Estimates, from a fitted model

For each compound: ML-estimated bulk modulus [GPa]; ML-estimated Debye temperature [K]
GeO is 40 380
niobium aluminum nitride Nb₂AlN is 200 510
cubic aluminum iron sulfide Al₂FeS₄ (#227) is 80 410
chromium copper niobium oxide Cr₀.₉₈Cu₀.₀₂NbO₄ is 180 590
Au2S0.94Se0.06 is 48 86
rhombohedral strontium barium iridium oxide SrBa₃IrO₆ (#167) is 100 290
magnesium manganese chromium oxide Mg₀.₁₂Mn₀.₈₈Cr₂O₄ is 200 570
RbKGe2Pd is 23 170
Ti-Re compound TiRe₂ is 290 330
PtCr2 is 220 380
hexagonal manganese platinum oxide Mn₂PtO (#194) is 150 310
Zr-Pd compound ZrPd₂ is 150 240
Zr0.95Hf0.05 is 90 270
TaB2C2 is 290 690
TiC₀.₉₄₀₅P₀.₀₀₉₅ is 240 940
Y4Nb2O11 is 150 500
cerium ruthenium phosphide Ce₂Ru₂₅P₁₂ is 230 370
TeN6 is 12 190
La₂RhBO₆ is 150 410
Ba2CrF7 is 53 300
SiPdS4 is 26 240
Nb9VO25 is 140 480
cubic potassium magnesium fluoride KMg₂F₅ (#213) is 58 470
LiMgSbPt is 90 260
bismuth lanthanum lithium silicide Bi₄La₂LiSi₂ is 50 190
YMgGe₃Rh is 100 340
Nb4Cr2AgSbO16 is 180 510
V7In3Cu4O26 is 90 390
Ce₂DySi₂AsO₁₁ is 140 470
Er₂CS₄N₆ is 38 260
zinc indium oxide ZnIn₂O₄ is 170 430
Mg0.86Mn0.14Cr2O4 is 200 630